film of SrMg(100) on CuBSe2(110); ML-r²SCAN+rVV10 with HSE06 band edges (remark: this method failed a lab check); electron barrier 1.08 eV
trigonal O8W2Zr in P-3m1, No. 164, neutral O vacancy, O-rich conditions; ML-r²SCAN+rVV10; formation energy 5.10 eV
cubic As3Ga4P in P-43m, No. 215, Mg incorporated on the Ga sublattice, in the growth regime where the defect forms most readily; ML-r²SCAN with HSE06 band edges (remark: further charges may be stable); formation energy with Fermi level in mid gap 0.30 eV
orthorhombic In2PRh5 in Pbam, No. 55; ML-DFT-r2SCAN; formation energy -0.52 eV per atom
triclinic Al31O48Tl in P1, No. 1, (1 1 0) face; ML-DFT-r2SCAN; surface energy 1.77 J/m²
amorphous Sc0.8Ta0.2O1.7 on monolayer WS2; ML-r²SCAN with hybrid band edges (remark: a learned potential made the glass; this method failed a lab check); electron barrier 1.90 eV
Cu(111) bonded to CaO(110); ML-r²SCAN+rVV10 (remark: this method failed a lab check); work of separation 1.43 J/m²
hexagonal BiRb2ScSe4 in P63/mmc, No. 194; ML-r²SCAN+rVV10; estimated band gap 1.84 eV
orthorhombic GeO4Pd in Cmmm, No. 65, (2 0 1) face; ML-DFT-r2SCAN; surface energy 1.42 J/m²
orthorhombic BrO4PU in Cmcm, No. 63; ML-DFT-HSE06; electronic permittivity 3.70
orthorhombic Ca2N2Sr in Pmma, No. 51, neutral Sr vacancy, Sr-rich conditions; ML-DFT-r2SCAN; formation energy 3.61 eV
melt-quenched amorphous PTeSe (atomic ratio P:Te:Se = 6:9:85); ML-DFT-r2SCAN (remark: a learned potential made the glass); static dielectric constant 10.9
orthorhombic MoO8P2 in Pnma, No. 62, neutral O vacancy, O-rich conditions; ML-DFT-r2SCAN; formation energy 2.69 eV
tetragonal MgPt2V in P4/mmm, No. 123; ML-DFT-r2SCAN; shear modulus 90 GPa
melt-quenched amorphous Al–Y–Hf–Ti–O (17.8 at.% Al, 9.9 at.% Y, 8.3 at.% Hf, 1.9 at.% Ti and 62 at.% O); ML-DFT-r2SCAN (remark: a learned potential made the glass); static dielectric constant 14.5
Re(0001) on La-ended La2SiO5(010) (X1 oxyorthosilicate structure); ML-r²SCAN+rVV10 (remark: this method failed a lab check); work of separation 1.20 J/m²
tetragonal La5NSn3 in I4/mcm, No. 140; ML-DFT-HSE06; estimated band gap 0.00 eV
KIrSb2 in P-6, (21-30) surface; ML-r²SCAN+rVV10; surface energy 0.62 J/m²
tetragonal BaMg4Tl2 in P42/mnm, No. 136; ML-DFT-r2SCAN; estimated band gap 0.00 eV
K2Sr6Te2Se7 in Immm, (103) surface, from the bulk band edges; ML-DFT-HSE06; ionization energy 4.50 eV
orthorhombic Bi2O6Se in Ccce, No. 68, C incorporated on the O sublattice; ML-DFT-HSE06 (remark: further charges may be stable); transition level above valence band (+1/0) 2.08 eV
hexagonal Ga2Se3 in P61, No. 169, Se vacancy migration, ion charge: -2, path: the easiest; ML-HSE06 on a learned potential's paths; migration barrier 1.06 eV
tetragonal CMnTi3 in P4/nmm, No. 129, (1 1 2) face; ML-RPBE; adsorption energy of H by RPBE -0.99 eV
NiSi3P4(100)/CdTe(110) junction; ML-r²SCAN+rVV10 (remark: this method failed a lab check); work of separation 0.67 J/m²